# Estimates from a network trained on simulations for real and hypothetical materials (not simulated directly)

ML-r²SCAN predicts that Lu2CaO4 (space group Fd-3m, cubic) has a Fröhlich α (holes) of 4.4.
ML-r²SCAN gives Al8Y3La (space group R3m, rhombohedral) an imaginary part of the interband dielectric function at 1 eV of 30.6.
ML-HSE06 predicts that HfTl2O3 (space group P2_1, monoclinic) has a predicted E_gap with SO coupling of 2.77 eV.
ML-r²SCAN predicts that Cu3Y2RbS5 (space group Cmcm, orthorhombic) has a net magnetic moment μ of 0.000 Bohr magnetons per atom.
ML-r²SCAN predicts that BiPd6La2 (space group R-3m, rhombohedral) has a B/G of 4.61.
ML-r²SCAN+rVV10 gives the (001) surface of Ag2B2TeS3 (space group C2, monoclinic) an energy of filled surface states above the top of the valence band of 0.223 eV.
ML-r²SCAN predicts that Ni3YGe2 (space group P6/mmm, hexagonal) has a Poisson's ratio of 0.310.
ML-r²SCAN predicts that ThGe2Pd5 (space group I4/mmm, tetragonal) has a 450 nm reflectance of 48.1 %.
ML-r²SCAN predicts that Y2Ni3Sn3 (space group Pmmm) has a N(EF) including spin-orbit coupling of 0.602 per eV per atom.
ML-r²SCAN+rVV10 gives GaSbSe (space group Pm, monoclinic) a 33 component of the elastic stiffness tensor in Voigt notation of 33 GPa.
ML-r²SCAN, of the electrons alone, at long wavelengths gives Al5Y2LaO12 (space group I-4m2, tetragonal) a refraction index of 1.88.
ML-r²SCAN+rVV10 predicts that NTeBr (space group P3m1, trigonal) has a Debye temperature ΘD based on the mean phonon frequency ⟨ω⟩ of 444 K.
ML-r²SCAN+rVV10 predicts that TiB(210)/AgCl(100) has an interface dipole potential step ΔV of 0.05 eV.
ML-r²SCAN+rVV10 predicts that TiAsO3F (space group P2_1/c, monoclinic) has a bulk modulus B of 45 GPa.
ML-r²SCAN+rVV10 predicts that Ca4MgSe5 (space group R-3m) has an electron mass parallel to the c-axis of 0.51 m0.
ML-r²SCAN+rVV10 predicts that the fluorite-type CaF2(111)–Cu3Au(111) interface has an interfacial distance of 2.45 Å.